These calculated values have been blurred a little, so none is exact

Compound & Symmetry & System & Method & Remark & Result \\
\hline
fluorite-type calcium difluoride & Fm-3m & tungsten interstitial migration, 2+ charge state & approximate DFT-HSE06 & 4 of the search's elastic bands or relaxations gave no result, which could hide a lower path; r2SCAN's barrier changed by -0.58 eV from the smaller supercell to the larger, so it may not be converged in the cell's size; The program warned of excitonic_instability at the lowest form or on the highest hop, so an electronic state may not be the lowest; At the highest saddle the closed shell isn't the lowest electronic state & Em (3D) 3.95 eV \\
m-hafnium(IV) oxide & - & complex of a sulfur substitutional on oxygen and a scandium substitutional on hafnium (SO–ScHf) & approximate DFT-HSE06 & a level of S_O–Sc_Hf may be missing & pairing energy for S_{O}^{0} + Sc_{Hf}^{1-} → (S_{O}-Sc_{Hf})^{1-} (> 0 is attractive) 0.41 eV \\
wurtzite aluminium nitride & P6_3mc & complex of a vacancy on the aluminum sublattice and a hydrogen interstitial defect (V_{Al}–H_{i}) & approximate DFT-HSE06 & v_Al can rearrange into a lower defect & pairing energy for Fermi level at the valence band maximum (> 0 is attractive) 1.11 eV \\
alpha-Al2O3 & R-3c & C on O's site next to Ti on Al's site & approximate DFT-HSE06 & C_O–Ti_Al(-3) has rearranged away from the named sites & (3-/2-) triple acceptor level above the valence band 8.15 eV \\
4H-SiC & P63mc & Si on C's site next to a vacancy of C & approximate DFT-HSE06 & Si_C–v_C(-2) can rearrange into a lower defect; Si_C–v_C can rearrange into a lower defect & (2-/1-) double acceptor level above the valence band 3.47 eV \\
fcc aluminium & Fm-3m & boron interstitial migration & approximate DFT-r2SCAN & - & Em (3D) 1.06 eV \\
ordered Hf0.5Zr0.5O2 & Pc & complex of a gallium substitutional on hafnium and an yttrium substitutional on hafnium (GaHf–YHf), an ordered alloy & approximate DFT-HSE06 & the host may rearrange around Ga_Hf–Y_Hf(+1); the host may rearrange around Ga_Hf–Y_Hf(0) & (0/1+) donor level above the valence band 1.19 eV \\
low quartz (silicon(IV) oxide) & - & complex of an arsenic substitutional on silicon and an arsenic substitutional on silicon (AsSi–AsSi) & approximate DFT-HSE06 & - & pairing energy for As_{Si}^{1+} + As_{Si}^{1+} → (As_{Si}-As_{Si})^{2+} (> 0 is attractive) -1.25 eV \\